Q: What does an ML model of the study of adsorption in HSE06 (starting from r2SCAN's structures) give for the (111) surface of Ca2NiF6 (space group P42/mnm)?
A: The energy of adsorption of CO from the Heyd–Scuseria–Ernzerhof (HSE06) functional is -0.5 eV.

Task: estimate the ML-HSE result for GaGeAsSe glass (atomic ratio Ga:Ge:As:Se = 33:24:10:33) (remark: a learned potential made the glass).
Answer: estimated band gap E_g excluding band-tail states 2.0 eV

Task: estimate the ML-r²SCAN result for Li8CuIBr8 (space group Fm-3m).
Answer: estimated energy gap 3.3 eV

Task: estimate the ML-PBEsol+SOC result for Cu27Mn4Ta (space group #160).
Answer: electron-phonon resistivity at 300 K 28 micro-ohm cm